Surrogate-model predictions

monoclinic HfO2, Cd_Hf-La_Hf pair by ML-estimated HSE06 → binding energy (positive if they attract) (Fermi level at the host's own trapped hole's level) 0.62 eV
4H-SiC in P63mc, beryllium in place of one silicon atom paired with tungsten in place of one silicon atom by ML-estimated HSE06 → binding energy (positive if they attract) (Fermi level at the conduction band's bottom) 0.09 eV